{"formula": "La2Zn2BN3", "sg": "C2/m", "xc": "ML-r2SCAN meta-GGA", "highest plasma frequency [eV]": 3.0}
{"formula": "TaVIrNi", "sg": "#47", "xc": "ML-r2SCAN meta-GGA", "highest plasma frequency [eV]": 4.9}